# Machine-learning estimates for possibly hypothetical materials (not simulated directly)

With ML-r2SCAN+rVV10 with HSE06 band edges, we obtain for a film of tetragonal CsAgO(110) on monoclinic B4C(010) a valence-band edge of the film above that of the substrate of -0.76 eV.
Calculations on a film of orthorhombic GdAlO3(100) on monoclinic HfZrO4(102) [ferroelectric hafnia (210)] with ML-r2SCAN+rVV10 with HSE06 band edges (remark: 4f levels left out) yield a valence-band edge of the film above that of the substrate of -0.46 eV.
With ML-r2SCAN+rVV10 with HSE06 band edges, we obtain for a film of cubic GaSb(110) on β-TeO3(01-12) a valence-band edge of the film above that of the substrate of 2.96 eV.
With ML-r2SCAN+rVV10 with HSE06 band edges, we obtain for a film of tetragonal SnO2(100) on monoclinic Pb2O3(10-1) a valence-band edge of the film above that of the substrate of -1.06 eV.
With ML-r2SCAN+rVV10 with HSE06 band edges, we obtain for a film of rhombohedral Ca2PI(10-11) on trigonal GeO2(10-10) a valence-band edge of the film above that of the substrate of 3.85 eV.
With ML-r2SCAN+rVV10 with HSE06 band edges, we obtain for Fm-3m LiCl(100) on R-3c Al2O3(01-12) a valence-band edge of the film above that of the substrate of -0.04 eV.
Calculations on a film of orthorhombic InGaN2(010) [wurtzite (10-10)] on HfO2(010) [Pbca] with ML-r2SCAN+rVV10 with HSE06 band edges yield a valence-band edge of the film above that of the substrate of 2.21 eV.
With ML-r2SCAN+rVV10 with HSE06 band edges, we obtain for a film of orthorhombic SrSnO3(001) on tetragonal Si3Ge(112) [diamond structure (110)] a valence-band edge of the film above that of the substrate of -3.50 eV.
Calculations on a film of cubic AlAs(110) on tetragonal CuGaS2(110) with ML-r2SCAN+rVV10 with HSE06 band edges yield a valence-band edge of the film above that of the substrate of 0.22 eV.
Calculations on I41/amd BaCu2O2(101) on Fm-3m MgO(100) with ML-r2SCAN+rVV10 with HSE06 band edges yield a valence-band edge of the film above that of the substrate of 1.48 eV.
Calculations on P63mc ZnO(0001)B on P42/mnm SnO2(101), fit 2 with ML-r2SCAN+rVV10 with HSE06 band edges yield a valence-band edge of the film above that of the substrate of 0.57 eV.
With ML-r2SCAN+rVV10 with HSE06 band edges, we obtain for a film of cubic AlAs(110) on trigonal CaCd2Sb2(0001) a valence-band edge of the film above that of the substrate of -1.01 eV.
Calculations on Fd-3m Si(110) on Fm-3m KBr(100) with ML-r2SCAN+rVV10 with HSE06 band edges yield a valence-band edge of the film above that of the substrate of 2.49 eV.
With ML-r2SCAN+rVV10 with HSE06 band edges, we obtain for F-43m GaAs(110) on F-43m ZnS(100), fit 2 a valence-band edge of the film above that of the substrate of 1.44 eV.
Calculations on Fm-3m NaBr(100) on P2/c ScNbO4(010) with ML-r2SCAN+rVV10 with HSE06 band edges yield a valence-band edge of the film above that of the substrate of 0.78 eV.
With ML-r2SCAN+rVV10 with HSE06 band edges, we obtain for a film of rhombohedral BaTiF6(11-20) on rhombohedral GeSb2Te4(0001) a valence-band edge of the film above that of the substrate of -5.87 eV.
Calculations on a film of orthorhombic NiFe2O4(100) [spinel (110)] on cubic Ge(100) with ML-r2SCAN+rVV10 with HSE06 band edges yield a valence-band edge of the film above that of the substrate of -1.63 eV.
With ML-r2SCAN+rVV10 with HSE06 band edges, we obtain for Pnma BaCO3(100) on P63/mmc MoSe2(0001) a valence-band edge of the film above that of the substrate of -1.52 eV.
Calculations on R-3m KErS2(10-14) on I-42m Cu2HgSiTe4(110) with ML-r2SCAN+rVV10 with HSE06 band edges (remark: 4f levels left out) yield a valence-band edge of the film above that of the substrate of -1.16 eV.
With ML-r2SCAN+rVV10 with HSE06 band edges, we obtain for a film of cubic SrF2(110) on rhombohedral SrCN2(01-12) a valence-band edge of the film above that of the substrate of -4.31 eV.
With ML-r2SCAN+rVV10 with HSE06 band edges, we obtain for a film of trigonal La2O3(0001) on orthorhombic CaZrO3(010) a valence-band edge of the film above that of the substrate of 0.46 eV.
Calculations on a film of rhombohedral Ba2NF(10-14) on trigonal SrMg2As2(0001) with ML-r2SCAN+rVV10 with HSE06 band edges yield a valence-band edge of the film above that of the substrate of -0.49 eV.
With ML-r2SCAN+rVV10 with HSE06 band edges, we obtain for a film of cubic KZnF3(100) on mullite-type Bi2Al4O9(010) a valence-band edge of the film above that of the substrate of -1.17 eV.
With ML-r2SCAN+rVV10 with HSE06 band edges, we obtain for a film of cubic Rb2S(110) on tetragonal LuVO4(100) a valence-band edge of the film above that of the substrate of 2.86 eV.
Calculations on a film of cubic BaSe(100) on orthorhombic GaO2H(100) with ML-r2SCAN+rVV10 with HSE06 band edges yield a valence-band edge of the film above that of the substrate of 3.37 eV.
With ML-r2SCAN+rVV10 with HSE06 band edges, we obtain for P63mc CuI(10-10) on F-43m ScNiSb(110), fit 2 a valence-band edge of the film above that of the substrate of -1.27 eV.
Calculations on I41/amd HfSiO4(110) on Fm-3m SrS(100) with ML-r2SCAN+rVV10 with HSE06 band edges yield a valence-band edge of the film above that of the substrate of -3.49 eV.
Calculations on Imma SiB3(100) on C2/c BiVO4(11-1) with ML-r2SCAN+rVV10 with HSE06 band edges yield a valence-band edge of the film above that of the substrate of 1.57 eV.
With ML-r2SCAN+rVV10 with HSE06 band edges, we obtain for a film of tetragonal ZnSnAs2(100) on cubic C(100) a valence-band edge of the film above that of the substrate of 0.74 eV.
Calculations on a film of tetragonal LaOCl(001) on rhombohedral RbSmO2(0001) with ML-r2SCAN+rVV10 with HSE06 band edges (remark: 4f levels left out) yield a valence-band edge of the film above that of the substrate of -4.50 eV.
Calculations on a film of cubic ZnSe(110) on orthorhombic RuSb2(010), lattice match 2 with ML-r2SCAN+rVV10 with HSE06 band edges yield a valence-band edge of the film above that of the substrate of -0.69 eV.
With ML-r2SCAN+rVV10 with HSE06 band edges, we obtain for a film of orthorhombic SrBi2Ta2O9(110) on cubic Rb2Se(110) a valence-band edge of the film above that of the substrate of -1.91 eV.